ML-DFT (r2SCAN) gives MgPt7Ge2 (I4/mmm) a width of hyperbolic range of 0.000 eV. ML-DFT (r2SCAN) gives Sm2Ag2Sn (Immm) a width of hyperbolic range of 0.000 eV. ML-DFT (r2SCAN) predicts that intermetallic La$_2$Pd$_5$Al$_3$ (#115) has a width of hyperbolic range of 0.000 eV. ML-DFT (r2SCAN) predicts that intermetallic CrRuRh$_2$ (#42) has a width of hyperbolic range of 0.000 eV. ML-DFT (r2SCAN) predicts that Sc3Ni2In4 (P-6) has a width of hyperbolic range of 0.313 eV. ML-DFT (r2SCAN) gives YRuPd2B (P4/mmm) a width of hyperbolic range of 0.000 eV. ML-DFT (r2SCAN) gives Cu3Ag3Zn (P63/m) a width of hyperbolic range of 0.000 eV. ML-DFT (r2SCAN) predicts that Pd$_4$SiP$_{10}$ (#147) has a width of hyperbolic range of 0.000 eV. ML-DFT (r2SCAN) gives NiGa$_4$Si (nickel gallium silicide) (#8) a width of hyperbolic range of 0.000 eV. ML-DFT (r2SCAN) predicts that intermetallic Nb$_2$ZrY$_3$ (#69) has a width of hyperbolic range of 0.000 eV. ML-DFT (r2SCAN) predicts that Y5Rh2Bi (I4/mcm) has a width of hyperbolic range of 0.000 eV. ML-DFT (r2SCAN) predicts that intermetallic Hf$_2$Ga$_5$Ag$_{10}$Sn$_4$ (#20) has a width of hyperbolic range of 0.000 eV. ML-DFT (r2SCAN) gives Y4Si4Ni5Pt5 (P4/mmm) a width of hyperbolic range of 0.000 eV. ML-DFT (r2SCAN) predicts that intermetallic Sc$_4$Pt$_5$Zn (#123) has a width of hyperbolic range of 0.000 eV. ML-DFT (r2SCAN) gives intermetallic MoNiSn (#44) a width of hyperbolic range of 0.000 eV. ML-DFT (r2SCAN) predicts that Zn4Ru5Ga (P4/mmm) has a width of hyperbolic range of 0.000 eV.